formula  symmetry  method  remark  result
CaCu6Sn6  Immm, no. 71  ML-r²SCAN  -  bulk elastic modulus 87 GPa
crystalline Mo on an a-HfSiO4 substrate, interfacial oxygen 7 nm⁻²  -  ML-r²SCAN  a learned potential made the glass; this method failed a lab check  metal gate effective work function 4.77 eV